README: all listed values are machine-learned estimates of what the stated method would give and should not be cited as calculations or measurements. Some random noise has been added.

The ML-r2SCAN+rVV10 result for the work of adhesion (energy per area to part the interface into relaxed surfaces, leaving the impurity where the energy is lower) of the W(110)/SrO-ended SrTiO3(001) (cubic perovskite structure) interface after the addition of 4.9e14 F atoms per square centimetre (remark: this method failed a lab check: a work of adhesion's change between two substrates) is 1.32 J/m2.
For reference, the ML-r2SCAN+rVV10 relaxed separation work (lower of the values for leaving the impurity on the film or on the substrate) for an overlayer of Pt(001) on IrO2(100) (rutile structure) with 3/4 ML of Ti at the buried interface (remark: this method has passed no lab check, and failed one on pairs that react) is 2.33 J/m².
The predicted relaxed separation work (lower of the values for leaving the impurity on the film or on the substrate) for the Cu(111)/molybdenum disilicide-type WSi2(001) interface with B at an areal density of 10.9 nm^-2 (remark: this method has passed no lab check, and failed one on pairs that react), using ML-r2SCAN+rVV10, is 2.9 J/m2.
For Cu(111) on monoclinic tungsten trioxide-type WO3(010) with B at 2.7 atoms per nm² trapped beneath the film (remark: not checked against measurements), ML-r2SCAN gives the work of separation after relaxation as 0.6 J/m2.
